Neural-network predictions for known or invented materials:

CdNpF6 (Fm-3m) by ML-DFT (r2SCAN) => average electron effective mass 14 m_e